| compound | space group | method | reflectance at 633 nm [%] |
|---|---|---|---|
| Mg$_{14}$LaCa | I4/mmm | ML-DFT-r2SCAN | 80.4 |
| Ta$_9$InSi$_3$Ag$_2$ | P4/nmm | ML-DFT-r2SCAN | 53.9 |
| LaCuV3 | Cmcm | ML-DFT-r2SCAN | 58.1 |
| Sn$_3$CrGe$_8$Te$_{12}$ | Cm | ML-r2SCAN+rVV10 | 62.1 |
| AgZr$_2$La$_2$ | Cmmm | ML-DFT-r2SCAN | 65.0 |
| AuY$_4$ | I4/m | ML-DFT-r2SCAN | 53.3 |
| NaSr$_3$Cu$_{11}$Si$_2$Ir$_2$ | Pmmn | ML-DFT-r2SCAN | 55.6 |
| InTi$_6$As$_2$ | P$\bar{6}$2m | ML-DFT-r2SCAN | 54.6 |